crystal; space group; system; functional; result
EuNaCs2SbI7(111) slab; Fm-3m; -; ML-DFT-r2SCAN; ionization potential 3.90 eV
Ba2Ti3CuSe3S4; P63/mmc; (10-10) surface; ML-RPBE; adsorption energy of S by RPBE -1.22 eV
Al2Ti2P; P-3m1; -; ML-r2SCAN, from the Fermi surface; mean plasma frequency 3.80 eV
Ca2Ba2OSe2F2; I4/mmm; Ba_i migration, ion charge: 2, path: the easiest; ML-HSE06 on a learned potential's paths; migration barrier 0.54 eV